MoRuGa3 [Pm-3m] | ML-r²SCAN | interband ε2 (5 eV) 11.6